Estimated by a model fitted to DFT

With estimated r2SCAN+rVV10, we obtain for Zr3AlN(001) on ditantalum silicide (101) a work of separation of 3.63 J/m².

Calculations on zirconium dihydride (101) on neodymium monotelluride (100) with estimated r2SCAN+rVV10 yield a work of separation of 1.13 J/m².